| compound | space group | functional | predicted band gap [eV] |
|---|---|---|---|
| monoclinic CuNiZr2 | No. 11 | ML-r2SCAN | 0.00 |